Task: estimate the ML-r2SCAN result for Ca6 O8 Os1 (#225).
Answer: strongest IR peak position 341 1/cm